# Estimates from a network trained on simulations for real and hypothetical materials (not calculations)

When F-43m GaP(110) on I4/mmm Bi2O2Se(112) is calculated with ML-r²SCAN+rVV10 with HSE06 band edges, the ΔE_v (film relative to the substrate) is 0.46 eV.

We ran ML-r²SCAN+rVV10 with HSE06 band edges on orthorhombic SrZnO2(101) grown on cubic AlAs(110), coincidence cell 3 and found that its ΔE_v (film relative to the substrate) is -1.42 eV.

We ran ML-r²SCAN+rVV10 with HSE06 band edges on P-3m1 CaCd2As2(0001) on Pnma SrZrO3(010) and found that its ΔE_v (film relative to the substrate) is 3.20 eV.

When cubic SiGe(110) grown on cubic ZnGa2O4(100) is calculated with ML-r²SCAN+rVV10 with HSE06 band edges, the ΔE_v (film relative to the substrate) is 3.76 eV.

When triclinic HfZrO4(001) [baddeleyite (001)] grown on rhombohedral GeTe(11-20) is calculated with ML-r²SCAN+rVV10 with HSE06 band edges, the ΔE_v (film relative to the substrate) is -3.89 eV.

When R-3c LaAlO3(01-12) on R-3c TeO3(0001) is calculated with ML-r²SCAN+rVV10 with HSE06 band edges, the ΔE_v (film relative to the substrate) is 1.52 eV.

We ran ML-r²SCAN+rVV10 with HSE06 band edges on orthorhombic Sc2Te3(001) grown on cubic BeTe(110) and found that its ΔE_v (film relative to the substrate) is 0.62 eV.

When cubic Mg2Si(110) grown on HfO2(110) (Pca21) is calculated with ML-r²SCAN+rVV10 with HSE06 band edges, the ΔE_v (film relative to the substrate) is 4.54 eV.

We ran ML-r²SCAN+rVV10 with HSE06 band edges on F-43m CdTe(110) on P63/mmc BaAgP(10-10) and found that its ΔE_v (film relative to the substrate) is -1.17 eV.

We ran ML-r²SCAN+rVV10 with HSE06 band edges on SiO2(001) (I-42d) grown on SrCdGe(100) (Pnma) and found that its ΔE_v (film relative to the substrate) is -5.61 eV.

We ran ML-r²SCAN+rVV10 with HSE06 band edges on cubic Cu3VS4(110) grown on tetragonal CuAlS2(110) and found that its ΔE_v (film relative to the substrate) is 0.44 eV.

We ran ML-r²SCAN+rVV10 with HSE06 band edges on orthorhombic AlInN2(010) [wurtzite (10-10)] grown on rhombohedral AlF3(10-14) and found that its ΔE_v (film relative to the substrate) is 4.92 eV.